# Approximate values from a learned model

YGaO3(112) slab (Pnma); ML-r2SCAN; VBM depth below vacuum: 6.66 eV